Machine-learning estimates, not calculations

Crystal  Theory  Remark  Work of separation W_sep [J/m2]
fcc Pt(100)/cubic Cu₃NbSe₄(100) interface  ML-r2SCAN+rVV10  this method failed a lab check: work of separation  1.8
C2/c Ba2ZnO3(001) on I4/mmm Bi2O2Se(103)  ML-r2SCAN+rVV10  -  1
NaCl-type ThGe(100)/γ′-Cu₃Al(001) interface  ML-r2SCAN+rVV10  -  2.2
1T-PdTe₂(0001)/α-Pt₂Si(101) interface  ML-r2SCAN+rVV10  -  1.8
δ-NbN(100)/orthorhombic Sr₂Sn(001) interface  ML-r2SCAN+rVV10  this method failed a lab check: work of separation  1
Fm-3m Cu(111) on P-6m2 WC(10-10)  ML-r2SCAN+rVV10  -  3.6
Os(0001)/B-terminated aluminium diboride-structured VB₂(0001) interface  ML-r2SCAN+rVV10  this method has passed no lab check, and failed one on pairs that react  4.6
Na(110)/trigonal boria-structured B₂O₃(011̄1) interface  ML-r2SCAN+rVV10  this method failed a lab check: a work of adhesion's change between two substrates  0.5
tetragonal CoPt(101)/cubic KCl(110) interface  ML-r2SCAN+rVV10  this method failed a lab check: work of separation  0.5
Ir(111)/C40-structured NbSi₂(112̄1) interface  ML-r2SCAN+rVV10  this method has passed no lab check, and failed one on pairs that react  5
cubic TiN(100)/cubic Fe(100) interface  ML-r2SCAN+rVV10  -  5
hexagonal Hf₂S(101̄0)/orthorhombic ZrPtGe(001) interface  ML-r2SCAN+rVV10  -  2.8
orthorhombic ZrPtGe(101)/cubic Fe(110) interface  ML-r2SCAN+rVV10  -  3.7
tetragonal TiAl₃(001)/tetragonal ZrH₂(101) interface  ML-r2SCAN+rVV10  -  2.8
rhombohedral Ba₃As₂O₈(0001)/trigonal HfSe₂(0001) interface  ML-r2SCAN+rVV10  -  0.3
tetragonal InBi(001)/TiSi₂(010) (Cmcm) interface  ML-r2SCAN+rVV10  -  1.3